| crystal | symmetry | functional | result |
|---|---|---|---|
| Na3SbTeSe3 | R3m | ML-r2SCAN+rVV10 | mh 1.10 m_e |
| CdU2Ba3Si2O14 | P321, No. 150 | ML-r²SCAN | mh 4.8 m_e |
| BiCe3H4S4 | Cm, No. 8 | ML-r²SCAN | mh 23.2 m_e |
| CsKMg2As2 | P4mm | ML-r2SCAN+rVV10 | mh 0.79 m_e |
| gadolinium(III) telluride | C2/m, No. 12 | ML-r²SCAN | mh 0.56 m_e |
| RbNaU2Mo2O12 | P-4m2 | ML-r²SCAN | mh 16.3 m_e |
| Sr2CdF6 | Cm | ML-r²SCAN | mh 7.9 m_e |
| InSiP | Imm2, No. 44 | ML-r2SCAN+rVV10 | mh 0.39 m_e |
| K2PbC2O6 | R-3m, No. 166 | ML-r²SCAN | mh 2.47 m_e |
| SrZrF6 | P-1 | ML-r2SCAN+rVV10 | mh 7.3 m_e |
| W3TeSe5 | Cm, No. 8 | ML-r2SCAN+rVV10 | mh 0.89 m_e |
| Y2MoO10Te2 | P1, No. 1 | ML-r2SCAN+rVV10 | mh 3.5 m_e |
| Nb3AgO8 | Cm, No. 8 | ML-r²SCAN | mh 7.2 m_e |
| NpAgTlCl6 | P-31c, No. 163 | ML-r2SCAN+U+rVV10 | mh 3.8 m_e |
| ZnBiO2F | P4mm, No. 99 | ML-r²SCAN | mh 1.29 m_e |
| C8H7N3O3S | P-1, No. 2 | ML-r2SCAN+rVV10 | mh 7.5 m_e |
| SnRb4Fr2GeF14 | P-1, No. 2 | ML-r²SCAN | mh 20.8 m_e |
| KYNiO3 | Cmcm | ML-r2SCAN+U | mh 4.1 m_e |
| Al2O5H | C2/m, No. 12 | ML-r2SCAN+U | mh 4.3 m_e |
| BiAuSc2O6 | Ibca | ML-r2SCAN+rVV10 | mh 1.89 m_e |
| HfInAgS3 | P21, No. 4 | ML-r2SCAN, averaged at 300 K, over all directions | average effective mass of holes 0.70 m_e |
| PtHf6Mo11O48 | Cm | ML-r2SCAN+rVV10 | mh 21.9 m_e |
| TlKF4 | Cmcm, No. 63 | ML-r²SCAN | mh 3.9 m_e |
| Pb3BiNiNb3O13 | P31 | ML-r²SCAN | mh 2.07 m_e |